Crystal, Symmetry, System, Method, Remark, Defect formation energy at mid-gap under the most favorable growth conditions [eV]
B7AlP8, F-43m, interstitial H, "an ML model of the study of a defect (r2SCAN+rVV10, against HSE06's band edges)", further charges may be stable, 2.82